- orthorhombic BaH2(001) on orthorhombic CaPtO3(110): ML-r2SCAN+rVV10 with HSE06 band edges valence offset (film less substrate) -0.38 eV
- melt-quenched amorphous 20.4Na2O-34ZnO-15.6Al2O3-29.9SnO2 (mol%): ML-r2SCAN meta-GGA (remark: a learned potential made the glass) static dielectric constant 10.5
- Si(110) contacted by Ni2B, with Sn segregated at the interface: ML-r2SCAN with HSE06 band edges (remark: this method failed a lab check) electron barrier 0.49 eV
- melt-quenched amorphous Ge44As19Se37: ML-r2SCAN with HSE06's shift (remark: a learned potential made the glass; this method failed a lab check) predicted Tauc gap 0.73 eV
- Ge(111) contacted by Ag3In: ML-r2SCAN meta-GGA interface energy 0.57 J/m²
- AgMg6Ga2AlTe9 (C2): ML-r2SCAN+rVV10 shear modulus 12.6 GPa
- Sc3MgRbN4 (P-1): ML-HSE06 hybrid DFT predicted band gap 2.96 eV
- LaBe2AgSe4(1 0 2) (I-42m): ML-r2SCAN+rVV10 ionization potential 5.40 eV
- Fm-3m SrSe(100) on P-3m1 Ge2Sb2Te5(0001): ML-r2SCAN+rVV10 with HSE06 band edges valence offset (film less substrate) -0.48 eV
- Si/Zr0.8Al0.2O1.9 interface: ML-r2SCAN with hybrid band edges (remark: a learned potential made the glass; this method failed a lab check) electron barrier 1.21 eV
- melt-quenched amorphous Hf0.53Mg0.47O1.19N0.227: ML-r2SCAN meta-GGA (remark: a learned potential made the glass) static dielectric constant 16.8
- 4H-SiC/Lu0.9In0.1O1.09N0.27 interface: ML-r2SCAN with hybrid band edges (remark: a learned potential made the glass; this method failed a lab check) electron barrier -0.60 eV
- Ni3Ga2ZnZr (I-4m2): ML-r2SCAN meta-GGA shear modulus 56 GPa
- melt-quenched amorphous Ge23As19Mg2Te56: ML-r2SCAN+rVV10 (remark: a learned potential made the glass) density 5.27 g/cm³
- Fe7Ga9InHfSi28 (P3m1): ML-r2SCAN meta-GGA energy of formation -0.06 eV per atom
- CuNb2O6 (Immm): ML-r2SCAN+U and HSE06 static permittivity 68
- AlCuO2 (R-3m), Cl-for-O substitution: ML-HSE06 hybrid DFT (remark: further charges may be stable) transition level above valence band (+1/0) 3.08 eV
- melt-quenched amorphous 43.3Ta2O5-41.8ZrO2-6Al2O3-9SiO2 (mol%): ML-r2SCAN meta-GGA (remark: a learned potential made the glass) static dielectric constant 17.3
- RbYS2O8 (P-1), neutral O vacancy, O-rich: ML-r2SCAN meta-GGA defect formation energy 2.83 eV
- amorphous As26Te61Se13: ML-r2SCAN+D3 (remark: a learned potential made the glass) predicted gap without tail states 1.02 eV
- GaZn2AgO4 (I-42m), Al-for-Zn substitution: ML-HSE06 hybrid DFT (remark: further charges may be stable) transition level above valence band (+1/0) 1.60 eV
- CuRhTb2 (P21/m): ML-r2SCAN meta-GGA (remark: 4f levels left out) predicted band gap 0.00 eV
- melt-quenched amorphous W4Te69Se27: ML-r2SCAN+rVV10 (remark: a learned potential made the glass) Young's modulus 18.2 GPa
- KYbPrH8WN7(1 1 -1) (P2/m): ML-r2SCAN meta-GGA surface energy 0.37 J/m²
- Ni3H2O2(0001) (R-3m): ML-r2SCAN+rVV10 ionization potential 4.86 eV
- melt-quenched amorphous 41.3Y2O3-41.3HfO2-17.5Ta2O5 (mol%): ML-r2SCAN+rVV10 (remark: a learned potential made the glass) density 7.13 g/cm³
- Sn2SrS5(0 1 0) (Pccn), from the bulk band edges: ML-r2SCAN+rVV10 ionization potential 5.79 eV
- Ba0.5Ca0.5HfO3–PbTi0.5Ge0.5O3 heterointerface on a (001) BaZr0.75Ti0.25O3 substrate: an ML model of a dielectric-dependent hybrid with spin–orbit coupling (remark: this method failed a lab check) hole barrier from the first layer into the second -1.31 eV
- HgGeTeO6 (P312): ML-r2SCAN meta-GGA mean lattice thermal conductivity with one isotope of each element at 300 K by the Boltzmann equation in r2SCAN 5.9 W/(m K)
- Cd4AlH4I7(01-12) (P3m1): ML-r2SCAN+rVV10 surface energy 0.20 J/m²
- Ca2GeS4 (Cm): ML-DD-r2SCANH with spin-orbit coupling predicted band gap 3.89 eV
- R3m MoS2(0001) on C2/m BiS2(10-1): ML-r2SCAN+rVV10 with HSE06 band edges valence offset (film less substrate) 0.05 eV